Properties predicted by machine learning for known or invented materials

1. cubic Y₇Cu₇P₂PtRh₇ (F4̄3m, #216): ML-r2SCAN (remark: without LO-TO splitting) top optical phonon 296 cm-1
2. monoclinic Ta₅Ga₂Si₅Sn₆ (C2/m, #12): ML-r2SCAN (remark: without LO-TO splitting) top optical phonon 365 cm-1
3. MgMnInO4 (P4122): ML-r2SCAN+U (remark: without LO-TO splitting) top optical phonon 661 cm-1
4. tetragonal Mg₂HgAu₃F₁₅ (I4/mmm, #139): ML-r2SCAN (remark: without LO-TO splitting) top optical phonon 631 cm-1
5. tetragonal Cs₄Al₃Pd₃ (I4/mmm, #139): ML-r2SCAN (remark: without LO-TO splitting) top optical phonon 386 cm-1
6. tetragonal Sr₃Hf₂O₇ (I4/mmm, #139): ML-HSE06 (remark: without LO-TO splitting) top optical phonon 753 cm-1
7. orthorhombic potassium chlorochromate (Pnma, #62): ML-r2SCAN (remark: without LO-TO splitting) top optical phonon 1043 cm-1
8. triclinic Sr₁₆Hf₆Ti₆O₃₉ (P1, #1): ML-r2SCAN+U (remark: without LO-TO splitting) top optical phonon 827 cm-1
9. BaCa3U2Cd2O12 (P-1): ML-r2SCAN (remark: without LO-TO splitting) top optical phonon 739 cm-1
10. rhombohedral Ba₂Li₁₂InNi₂F₂₃ (R3̄, #148): ML-r2SCAN (remark: without LO-TO splitting) top optical phonon 569 cm-1
11. orthorhombic barium monosilicide (P2₁2₁2₁, #19): ML-r2SCAN (remark: without LO-TO splitting) top optical phonon 335 cm-1
12. tetragonal copper gallium sulfide (I4̄2d, #122): ML-HSE06 (remark: without LO-TO splitting) top optical phonon 372 cm-1